Output of a DFT surrogate (not first-principles results).

Crystal & Symmetry & Theory & Mean-field critical temperature [K] \\
\hline
Fe2PbF8 & C2 & ML-r2SCAN+U & 311 \\
AgSbIrWO8 & P4/mmm & ML-r2SCAN & 115 \\
PtCuSbO6 & P-31c & ML-r2SCAN & 245 \\
CoLiKO3 & F23 & ML-r2SCAN & 785 \\